ML estimates for known or invented materials (not calculations):

| Compound | Method | Remark | Electron barrier [eV] |
|---|---|---|---|
| Mg2La on diamond(111) | ML-r2SCAN with HSE06 band edges | this method failed a lab check | 4.1 |